Machine-learning estimates, not calculations

* β-Ta$_2$N(0001)/monoclinic Pd$_7$Se$_2$(100): surrogate r2SCAN+rVV10 work per unit area to separate the interface into two free surfaces 4.53 J m-2
* P6222 NbSi2(10-10) on Cmcm Sr2Ta2O7(010): surrogate r2SCAN+rVV10 (remark: this method failed a lab check: work of separation) work per unit area to separate the interface into two free surfaces 1.08 J m-2
* hexagonal LiPd(10$\bar{1}$1)/cubic Ag$_2$O(110): surrogate r2SCAN+rVV10 (remark: this method failed a lab check: work of separation) work per unit area to separate the interface into two free surfaces 2.51 J m-2
* hexagonal MgB$_2$(10$\bar{1}$0)/orthorhombic Ag$_2$SiO$_3$(001): surrogate r2SCAN+rVV10 (remark: this method failed a lab check: work of separation) work per unit area to separate the interface into two free surfaces 2.57 J m-2
* Im-3m W(100) on P-421m BaTe3(001): surrogate r2SCAN+rVV10 (remark: this method failed a lab check: work of separation) work per unit area to separate the interface into two free surfaces 2.61 J m-2
* CsCl-type HoHg(111)/rhombohedral ZnTiO$_3$(0001): surrogate r2SCAN+rVV10 (remark: this method failed a lab check: work of separation) work per unit area to separate the interface into two free surfaces 2.88 J m-2
* wurtz-stannite AgCd$_2$GaS$_4$(100)/cubic BeS(110): surrogate r2SCAN+rVV10 work per unit area to separate the interface into two free surfaces 0.35 J m-2
* P63/mmc AuSn(10-10) on F-43m InP(100): surrogate r2SCAN+rVV10 (remark: this method failed a lab check: work of separation) work per unit area to separate the interface into two free surfaces 1.34 J m-2